Calculated results with some random noise added

approximate HSE06 predicts that a complex of a Sc_Hf substitution and Ta in place of one Hf atom in polar orthorhombic HfO2 has a binding energy for E_F pinned at mid-gap of 0.35 eV.

approximate HSE06 predicts that a H_i interstitial beside titanium in place of one aluminum atom in 2H-AlN has a binding energy (positive if they attract) (Ti_Al(+1) + H_i(+1) → Ti_Al–H_i(+2)) of -0.31 eV.